These calculated values have been blurred a little, so none is exact

When the first-neighbour pair formed by B on the Ga sublattice and substitutional Fe on the Ga site in wurtzite GaN is calculated with approximate HSE06, the association energy for B_Ga(0) + Fe_Ga(0) → B_Ga–Fe_Ga(0) is 0.1 eV.